Surrogate-model predictions

compound  method  remark  work of separation (WoS) [J/m^2]
P6/mmm ThNi$_2$(10$\bar{1}$0) on top of P6/mmm NbB$_2$(10$\bar{1}$1)  estimated r2SCAN+rVV10  -  4.28
P2$_1$/c As$_2$S$_3$(010) on top of Pbcn AlTaO$_4$(001)  estimated r2SCAN+rVV10  -  0.39
P6$_3$/mmc ZrNi$_3$(0001) on top of Fm$\bar{3}$m Li$_2$S(111)  estimated r2SCAN+rVV10  this method failed a lab check: work of separation  0.89
I4/mcm Fe2B(001) on I41/a CaMoO4(001)  estimated r2SCAN+rVV10  this method failed a lab check: work of separation  1.58